Surrogate-model predictions

Compound	Space group	Theory	Largest site-resolved magnetic moment [μ_B]
Ca3Mg2Ir5O15	C2/c, monoclinic	ML-r2SCAN+rVV10	0.40